Machine-learning estimates, not calculations

When Pm-3m BaMoO3(111) on Fddd TiSi2(001) is calculated with ML-estimated r²SCAN+rVV10, the work of separation is 3.26 J/m².
We ran ML-estimated r²SCAN+rVV10 on Pm-3m FeCo(110) on Fm-3m Ag(100) and found that its work of separation is 2.85 J/m².
When a VIr₃ (100)/KSmS₂ (10-14) junction is calculated with ML-estimated r²SCAN+rVV10 (remark: this method failed a lab check: work of separation), the work of separation is 1.87 J/m².
When Ca(111) on Sb2O3(100) (valentinite structure) is calculated with ML-estimated r²SCAN+rVV10 (remark: this method failed a lab check: a work of adhesion's change between two substrates), the work of separation is 0.76 J/m².
We ran ML-estimated r²SCAN+rVV10 on palladium (001) on a W-terminated tungsten carbide-structured tungsten carbide (0001) substrate (remark: this method has passed no lab check, and failed one on pairs that react) and found that its work of separation is 5.46 J/m².
When a Cu₂HgGeS₄ (110)/silicon (110) junction is calculated with ML-estimated r²SCAN+rVV10, the work of separation is 1.9 J/m².
We ran ML-estimated r²SCAN+rVV10 on a hexagonal cadmium sulfide (10-10)/orthorhombic barium titanate (100) junction and found that its work of separation is 0.73 J/m².
We ran ML-estimated r²SCAN+rVV10 on a PrMg₂ (110)/indium arsenide (110) junction (remark: this method failed a lab check: work of separation) and found that its work of separation is 1.97 J/m².
We ran ML-estimated r²SCAN+rVV10 on Y(0001) on V2C(110) (ζ-Fe2N structure) (remark: this method has passed no lab check, and failed one on pairs that react) and found that its work of separation is 3.2 J/m².
We ran ML-estimated r²SCAN+rVV10 on P-6m2 MoC(10-10) on Pm-3m VIr3(110) and found that its work of separation is 5.41 J/m².
When cobalt aluminide (110) on a Ta-terminated tantalum nitride (10−12) (tungsten carbide type) substrate is calculated with ML-estimated r²SCAN+rVV10 (remark: this method has passed no lab check, and failed one on pairs that react), the work of separation is 3.72 J/m².
When a ruthenium aluminide (110)/Ni₂In₃ (0001) junction is calculated with ML-estimated r²SCAN+rVV10, the work of separation is 2.61 J/m².
We ran ML-estimated r²SCAN+rVV10 on Fd-3m TiW(100) [bcc (100)] on Pnma Cr3C2(001) and found that its work of separation is 4.59 J/m².
When C2/m Sr2Ru3O10(10-1) on Fm-3m Co2MnSi(110) is calculated with ML-estimated r²SCAN+rVV10, the work of separation is 3.09 J/m².
We ran ML-estimated r²SCAN+rVV10 on a platinum digermanide (110)/magnesium aluminate (100) junction (remark: this method failed a lab check: work of separation) and found that its work of separation is 1.01 J/m².
When a hafnium (0001)/silver aluminum sulfide (101) junction is calculated with ML-estimated r²SCAN+rVV10 (remark: this method failed a lab check: work of separation), the work of separation is 2.63 J/m².
When lanthanum (111) on a Zr-terminated 211 MAX-structured zirconium tin carbide (0001) substrate is calculated with ML-estimated r²SCAN+rVV10 (remark: this method has passed no lab check, and failed one on pairs that react), the work of separation is 2.47 J/m².
When a Hf₅Ge₃ (10-10)/Co₂FeAl (100) junction is calculated with ML-estimated r²SCAN+rVV10, the work of separation is 4.43 J/m².
When a manganese arsenide (10-10)/zinc silicon arsenide (100) junction is calculated with ML-estimated r²SCAN+rVV10 (remark: this method failed a lab check: work of separation), the work of separation is 1.13 J/m².
When Fm-3m Na2Te(110) on Pm-3m SrZrO3(110) is calculated with ML-estimated r²SCAN+rVV10, the work of separation is 0.92 J/m².
We ran ML-estimated r²SCAN+rVV10 on rhenium (0001) on a carbon (001) (diamond type) substrate (remark: this method failed its lab check) and found that its work of separation is 4.53 J/m².
When a nickel nitride (0001)/tantalum hemicarbide (0001) junction is calculated with ML-estimated r²SCAN+rVV10, the work of separation is 5.77 J/m².
When a monoclinic molybdenum dioxide (010)/PdCoO₂ (01-15) junction is calculated with ML-estimated r²SCAN+rVV10, the work of separation is 1.58 J/m².
When Pmmn Cu3Al(100) on P63/mmc Hf(10-10) is calculated with ML-estimated r²SCAN+rVV10, the work of separation is 3.6 J/m².
When R-3 ZnTiO3(0001) on R-3c InF3(0001) is calculated with ML-estimated r²SCAN+rVV10, the work of separation is 0.97 J/m².
We ran ML-estimated r²SCAN+rVV10 on a silver (100)/gallium phosphide (100) junction (remark: this method failed a lab check: work of separation) and found that its work of separation is 1.31 J/m².
We ran ML-estimated r²SCAN+rVV10 on a dicobalt silicide (101)/dimolybdenum carbide (010) junction and found that its work of separation is 4.97 J/m².
When a copper (100)/KHoS₂ (10-11) junction is calculated with ML-estimated r²SCAN+rVV10 (remark: this method failed a lab check: work of separation), the work of separation is 0.94 J/m².
When a molybdenum monocarbide (11-20)/Pt₃Ge (101) junction is calculated with ML-estimated r²SCAN+rVV10, the work of separation is 4.32 J/m².
When a lithium (110)/Cu₃Au (110) junction is calculated with ML-estimated r²SCAN+rVV10, the work of separation is 2.46 J/m².
We ran ML-estimated r²SCAN+rVV10 on a ThNi₂ (10-10)/1T'-MoTe₂ (001) junction and found that its work of separation is 1.81 J/m².
We ran ML-estimated r²SCAN+rVV10 on a Ba₂ZnBi₂ (010)/cubic copper(I) iodide (110) junction and found that its work of separation is 0.55 J/m².